Li3CeBi2S6 (lithium cerium bismuth sulfide) (space group C2/m), Bi-on-Ce antisite defect by ML-r2SCAN with HSE06 band edges (remark: further charges may be stable) -> charge-state transition level (-/0) referenced to the VBM 1.39 eV